These calculated values have been blurred a little, so none is exact.

Approximate r2SCAN | the Al0.25Ga0.75As/GaAs(001) heterostructure with an interfacial As atom replaced by Bi (incorporated dose: 0.78x10^14 at/cm2) | segregation energy (from the interior of Al0.25Ga0.75As) | about -0.14 eV
Next is Pt dissolved in Ir at 450 K, where approximate r2SCAN puts the segregation energy at the deepest site at -0.59 eV.
For Na dissolved in Al at 400 K, approximate r2SCAN gives the segregation energy at the deepest site as about -0.85 eV.
For R-3m GeSb2Te4(0001) on R3m GeTe(11-20), approximate r2SCAN+rVV10 with HSE06 band edges gives the valence offset (film less substrate) as about 0.2 eV.
Note on In on Ga's site next to interstitial Li in beta-Ga2O3 (C2/m): binding energy (positive if they attract) (between neutral defects) with approximate HSE06 is about -0.15 eV.
What does approximate r2SCAN give for the segregation energy (from the interior of Si) of Cl as an interstitial at the interface of Si0.75Ge0.25 on Si(001) (1.69×10¹⁴ per cm²) (remark: the alloy is an ordered stand-in)? about -0.1 eV.
